Compound; Space group; Case; Method; Remark; ε(+/0) − E_v [eV]
Sr5GeP2; Pnma; vacant P site (VP); ML-DD-RSH-CAM; further charges may be stable; 1.0